Surrogate-model predictions

Formula & Method & Remark & Result \\
\hline
CuGaS2 (110)/Rb2S (110) interface & ML-predicted r2SCAN+rVV10 & - & work per unit area to separate the interface into two free surfaces 0.9 J/m² \\
rhombohedral InSe (0001)/In2Ge2O7 (010) interface & ML-predicted r2SCAN+rVV10 & - & work per unit area to separate the interface into two free surfaces 0.4 J/m² \\
I4/mmm NbPd3(112) on Ima2 Ca2Ga2O5(010) & ML-predicted r2SCAN+rVV10 & this method failed a lab check: work of separation & work per unit area to separate the interface into two free surfaces 2.3 J/m² \\
RuO2 (100)/SrS2 (112) interface & ML-predicted r2SCAN+rVV10 & this method failed a lab check: work of separation & work per unit area to separate the interface into two free surfaces 1.1 J/m² \\
Cs (100)/TiS2 (0001) interface & ML-predicted r2SCAN+rVV10 & this method failed a lab check: work of separation & work per unit area to separate the interface into two free surfaces 0.9 J/m² \\
P6/mmm YCu5(0001) on P6/mmm AlB2(10-11) & ML-predicted r2SCAN+rVV10 & - & work per unit area to separate the interface into two free surfaces 3 J/m² \\
F-43m GaAs(110) on Fm-3m NaCl(110) & ML-predicted r2SCAN+rVV10 & - & work per unit area to separate the interface into two free surfaces 0.6 J/m² \\
LaRh (111)/Ti3InN (110) interface & ML-predicted r2SCAN+rVV10 & - & work per unit area to separate the interface into two free surfaces 3.1 J/m² \\
Re (10-11)/Ag2ZnSnS4 (103) interface & ML-predicted r2SCAN+rVV10 & this method failed a lab check: work of separation & work per unit area to separate the interface into two free surfaces 3.3 J/m² \\
P63/mmc V2AlC(0001) on P21/c MoO2(100) & ML-predicted r2SCAN+rVV10 & - & work per unit area to separate the interface into two free surfaces 3.7 J/m² \\
Fm-3m LaS(100) on P21/c Pd7Se2(001) & ML-predicted r2SCAN+rVV10 & - & work per unit area to separate the interface into two free surfaces 2.4 J/m² \\
TaB2 (10-11)/ScNiBi (110) interface & ML-predicted r2SCAN+rVV10 & this method failed a lab check: work of separation & work per unit area to separate the interface into two free surfaces 2.3 J/m² \\
Cu (100)/ScGe (001) interface & ML-predicted r2SCAN+rVV10 & - & work per unit area to separate the interface into two free surfaces 2.5 J/m² \\
R-3c TeO3(01-12) on P63/mmc GaS(0001) & ML-predicted r2SCAN+rVV10 & - & work per unit area to separate the interface into two free surfaces 0.5 J/m² \\
CdSnAs2 (100)/BaHCl (001) interface & ML-predicted r2SCAN+rVV10 & - & work per unit area to separate the interface into two free surfaces 0.3 J/m² \\
I4/mmm MoSi2(110) on Pm-3m TiRe(110) & ML-predicted r2SCAN+rVV10 & - & work per unit area to separate the interface into two free surfaces 5.2 J/m² \\
YSi (001)/VTc (110) interface & ML-predicted r2SCAN+rVV10 & - & work per unit area to separate the interface into two free surfaces 3.2 J/m² \\
Fd-3m MgAl2O4(110) on Fm-3m LiF(100) & ML-predicted r2SCAN+rVV10 & - & work per unit area to separate the interface into two free surfaces 0.6 J/m² \\
Ti5Si4 (101)/PtS (101) interface & ML-predicted r2SCAN+rVV10 & this method failed a lab check: work of separation & work per unit area to separate the interface into two free surfaces 2.8 J/m² \\
Ga (001)/Pt3Ge2 (100) interface & ML-predicted r2SCAN+rVV10 & - & work per unit area to separate the interface into two free surfaces 2.7 J/m² \\
FeSn (0001)/SrPd5 (0001) interface & ML-predicted r2SCAN+rVV10 & - & work per unit area to separate the interface into two free surfaces 3.8 J/m² \\
CuAlS2 (101)/ZnSe (110) interface & ML-predicted r2SCAN+rVV10 & - & work per unit area to separate the interface into two free surfaces 0.7 J/m² \\
Pm-3n Mo3Ge(111) on P4/mmm CuAu(001) & ML-predicted r2SCAN+rVV10 & - & work per unit area to separate the interface into two free surfaces 4 J/m² \\
Al3Sc (111)/YTaO4 (010) (M′-fergusonite type) stack & ML-predicted r2SCAN+rVV10 & this method failed a lab check: a work of adhesion's change between two substrates & reversible work per unit area to separate the interface into two free surfaces 1 J/m² \\